Surrogate-model predictions for real and hypothetical materials (not calculations):

With ML-HSE06, we obtain for a vacant Sb site in Ca2ZnSb2 [Pm] (remark: further charges may be stable) a (+/0) donor level above the valence band of 0.42 eV. Calculations on a Mg dopant on an In site in CdInPSe [R3m] with an ML model of the study of a defect (r2SCAN+rVV10, against HSE06's band edges) (remark: further charges may be stable) yield a defect formation energy E_f (E_F at midgap, most favorable chemical potentials) of 1.07 eV. With ML-r2SCAN+rVV10 with HSE06 band edges, we obtain for a film of HfC(100) on TlF(100) (remark: this method failed a lab check) a barrier height Φ_Bn of 0.89 eV. Calculations on Th3MnIn5Si7 [C2/m] with ML-r2SCAN yield a B_0 of 77 GPa. Calculations on the interface of InxGa1−xSb (x = 0.125) with InAs, (110) orientation, at the in-plane lattice constant of InAs with ML-HSE06+SOC (remark: this method failed a lab check) yield a CBM of the second layer relative to the first layer of -0.89 eV. With ML-r2SCAN, we obtain for the (1-10) face of TiMnSn [P-1] a work function Φ of 4.20 eV. Calculations on the graphite/SnSe monolayer contact with ML-r2SCAN+rVV10 with HSE06 band edges (remark: this method failed a lab check) yield a barrier height Φ_Bn of 1.34 eV. Calculations on a single indium impurity atom in A15 W with ML-r2SCAN yield a ΔH_sol (elemental solute reference) of 1.91 eV.